At the ML-r²SCAN+rVV10 with HSE06 band edges level, P-3m1 Sc2C(10-10) on P63/mmc MoSe2(0001) (remark: this method failed a lab check) shows an E$_{c}$ − E$_{F}$ at the interface of 0.51 eV.
At the ML-r²SCAN+rVV10 with HSE06 band edges level, Fm-3m YSe(100) on Fm-3m BaO(100) (remark: this method failed a lab check) shows an E$_{c}$ − E$_{F}$ at the interface of -0.17 eV.